Machine-learning estimates, not calculations

At the ML-estimated HSE06 level, the nearest-neighbour configuration of Ca at a site normally held by Hf and an interstitial C atom in monoclinic HfO2 (remark: shallow levels aren't counted) shows a transition level above valence band (-1/-2) of 3.62 eV. At the ML-HSE06 level, W on the Cd sublattice next to substitutional K on the Cd site in zinc-blende CdTe (remark: shallow levels aren't counted) shows a position of the +1/0 level above the VBM of 0.93 eV. According to surrogate r2SCAN, the -2 state of the interstitial O atom in InP (space group F-43m) (zinc-blende) has a migration enthalpy of 1.84 eV. According to surrogate HSE06, substitutional C on the O site paired with a single Co interstitial at nearest-neighbour distance in β-Ga2O3 has an association energy for C_O(+3) + Co_i(+2) → C_O–Co_i(+5) of -1.23 eV. At the ML-predicted HSE06 level, a vacancy on the N site beside Sc replacing a B atom in cubic BN shows a complex binding energy, Sc_B(0) + v_N(0) → Sc_B–v_N(0) of 3.11 eV. According to ML-predicted HSE06, iron on the aluminum site next to a H_i interstitial in α-Al2O3 (remark: shallow levels aren't counted) has a transition level above valence band (+1/0) of 3.22 eV. According to surrogate HSE06, a nearest-neighbor pair of an extra, interstitial iron atom and zinc replacing a tin atom in rutile SnO2 (remark: shallow levels aren't counted) has an energy of the +2/+1 transition above the valence band top of 0.32 eV. According to ML-HSE06, beryllium on the tungsten site paired with a cadmium atom occupying a tungsten site in 2H-WS2 (space group P63/mmc) has a binding energy (positive if they attract) (Be_W(-1) + Cd_W(-1) → Be_W–Cd_W(-2)) of 0.68 eV. At the ML-predicted HSE06 level, vacancy-mediated Te diffusion in SnO (space group P4/nmm) (tetragonal, on O's site, paired with a vacancy of O, charge +2) shows a diffusion barrier of 1.98 eV. According to estimated HSE06, one Fe atom in an interstitial position paired with Li at a site normally held by C at nearest-neighbour distance in diamond (remark: shallow levels aren't counted) has a distance of the -1/-2 level below the conduction band of 1.22 eV. According to ML-predicted HSE06, the C_O-Fe_i pair in baddeleyite (ZrO2) (remark: shallow levels aren't counted) has a (+2/0) level measured from the valence band maximum of 2.69 eV. According to surrogate HSE06, the Ga-on-O substitution immediately neighbouring the C_O substitutional defect in alpha-quartz GeO2 (space group P3121) has a binding energy evaluated at the conduction band's bottom of 0.39 eV. At the surrogate HSE06 level, a complex of Ag substituting for La and a Ge_La substitution in hexagonal La2O3 (remark: shallow levels aren't counted) shows a transition level above valence band (+2/+1) of 0.34 eV. According to surrogate r2SCAN, Mn_int [+2] in GaSb (zinc-blende) has an activation energy for migration of 0.57 eV. According to estimated HSE06, Be at an In site next to Se in place of one O atom in bixbyite In2O3 (remark: shallow levels aren't counted) has a +5/+3 level, VBM-referenced of 1.1 eV. According to estimated HSE06, the S-on-Ge substitution as a nearest neighbour of Ag substituting for Ge in diamond-cubic Ge (space group Fd-3m) (remark: shallow levels aren't counted) has an energy of the +1/0 transition above the valence band top of 0.15 eV. According to ML-HSE06, the Se_C substitutional defect in the first coordination shell of P occupying one Si site in 4H-SiC (remark: shallow levels aren't counted) has a +3/+2 ionization level above the VBM of 1.34 eV. At the ML-predicted HSE06 level, C on Si's site next to Y on Hf's site in hafnon, HfSiO4 shows a binding energy associated with C_Si(-2) + Y_Hf(-1) → C_Si–Y_Hf(-3) of -0.32 eV. At the ML-HSE06 level, Ag on the Si sublattice as a nearest neighbour of substitutional Sn on the Si site in low quartz (SiO2) (remark: shallow levels aren't counted) shows a ε(-1/-2) referenced to the valence band edge of 3.42 eV. At the surrogate HSE06 level, a nearest-neighbor pair of a H interstitial and interstitial Be in β-Si3N4 (space group P63/m) shows a fixed-charge binding energy for Be_i(+2) + H_i(-1) → Be_i–H_i(+1) of 3.05 eV. At the estimated HSE06 level, the Fe_Ga-V_Ga complex in zinc-blende GaAs shows a binding energy (Fermi level at mid-gap) of 0 eV. According to estimated HSE06, the nearest-neighbour configuration of the S vacancy and the Y-on-Zn substitution in zinc-blende ZnS has a binding energy, neutral complex from neutral partners of 1.71 eV. At the estimated r2SCAN level, In in interstitial configuration in charge state +3 in BeO (space group P63mc) (wurtzite) shows a migration barrier of 1.71 eV. According to estimated r2SCAN, mobile interstitial F with charge +1 in MoS2 (space group P63/mmc) (bulk 2H) has a migration barrier of 1.2 eV.